Machine-learning estimates, not calculations

| Compound | System | Functional | Remark | Result |
|---|---|---|---|---|
| C-type yttrium oxide | Sc_Y-Sb_Y | estimated HSE06 | shallow levels aren't counted | (-3/-2) level relative to the valence band maximum 5.58 eV |
| 2H-molybdenum disulfide | Zr_Mo-In_Mo | surrogate HSE06 | - | complex binding energy (In_Mo′ + Zr_Mo′′ -> (In_Mo–Zr_Mo)′′′, energy released on pairing) -0.79 eV |
| c-silicon | Hᵢ-P_Si | ML-predicted HSE06 | - | complex binding energy (P_Si• + Hᵢ• -> (P_Si–Hᵢ)••, energy released on pairing) -0.48 eV |
| 4H-silicon carbide | diffusion of silicon-site hafnium via silicon vacancies, q=0 | ML-HSE06 | - | migration barrier 5.73 eV |